Properties predicted by machine learning (not first-principles results):

Pnma SrSnO3(010) on P63mc BeO(10-10); ML-r2SCAN+rVV10 (remark: this method failed a lab check); work of separation W_sep 1.64 J m-2
I4/mcm Mo2B(001) on F-43m CdS(110); ML-r2SCAN+rVV10 (remark: this method failed a lab check); work of separation W_sep 2.43 J m-2
P63/mmc AuSn(10-11) on I41/amd YVO4(100); ML-r2SCAN+rVV10 (remark: this method failed a lab check); work of separation W_sep 0.54 J m-2
I-42d CuInSe2(101) on Pn-3m Cu2O(111); ML-r2SCAN+rVV10 (remark: this method failed a lab check); work of separation W_sep 1.05 J m-2
F-43m NiMnSb(100) on I41/amd ThSiO4(110); ML-r2SCAN+rVV10 (remark: this method failed a lab check); work of separation W_sep 1.10 J m-2
cubic Pt(100)/tetragonal CuInSe2(101) junction; ML-r2SCAN+rVV10 (remark: this method failed a lab check); work of separation W_sep 2.25 J m-2
hexagonal TaB2(10-12)/tetragonal Ca4Bi2O(001) junction; ML-r2SCAN+rVV10 (remark: this method failed a lab check); work of separation W_sep 1.67 J m-2
P-4m2 HgCdTe2(100) [zincblende (110)] on I-42d MgSiAs2(100); ML-r2SCAN+rVV10 (remark: this method failed a lab check); work of separation W_sep 0.75 J m-2
orthorhombic InVO4(001)/Zr3SnO8(001) (I-42m) junction; ML-r2SCAN+rVV10 (remark: this method failed a lab check); work of separation W_sep 1.48 J m-2
Fd-3m C(100) on I4/mmm Ba2HfS4(001); ML-r2SCAN+rVV10 (remark: this method failed a lab check); work of separation W_sep 1.04 J m-2
cubic GaSb(110)/orthorhombic Ca2Ge(011) junction; ML-r2SCAN+rVV10 (remark: this method failed a lab check); work of separation W_sep 1.23 J m-2
cubic YNi2(111)/monoclinic As2Se3(010) junction; ML-r2SCAN+rVV10 (remark: this method failed a lab check); work of separation W_sep 3.11 J m-2